Q: What does ML-r2SCAN+U give for Ti₅NbO₁₂ (C2/m)?
A: The estimated band-gap energy is 0.00 eV.

Q: What does ML-r2SCAN+rVV10 give for the LaAlO₃(10−10)/CuZn(110) interface (remark: this method failed a lab check)?
A: The ideal work of separation is 0.81 J m-2.

Task: estimate the ML-r2SCAN meta-GGA result for Ca₂CrTaO₆ (C2/m).
Answer: hole effective mass 4.8 m0

Q: What does ML-r2SCAN+rVV10 with HSE06 band edges give for BaMgF₄(010) [Cmc2₁] on an InGaSb₂(100) [P-4m2] [zincblende (110)] substrate?
A: The valence band discontinuity ΔEv (positive if higher in BaMgF₄) is -6.18 eV.